Surrogate-model predictions

ML-predicted HSE06 hybrid DFT run on monoclinic HfO₂, complex of phosphorus on the oxygen site and potassium on the hafnium site finished: E_b for Fermi level at the host's own trapped hole's level (isolated defects minus complex) = 0.81 eV
surrogate HSE06 hybrid DFT run on diamond cubic Si, complex of a nickel interstitial and a chlorine interstitial finished: E_b for Fermi energy at the valence band edge (isolated defects minus complex) = 0.27 eV
ML-HSE06 hybrid DFT run on cubic diamond (C), complex of a nitrogen interstitial and a substitutional sulfur atom finished: E_b for (S_C-Nᵢ)⁻ from S_C⁰ + Nᵢ⁻ (isolated defects minus complex) = 2.37 eV
estimated HSE06 hybrid DFT run on α-GaN, complex of an oxygen interstitial and iron on the gallium site finished: E_b for (Fe_Ga-Oᵢ)⁰ from Fe_Ga⁰ + Oᵢ⁰ (isolated defects minus complex) = 0.21 eV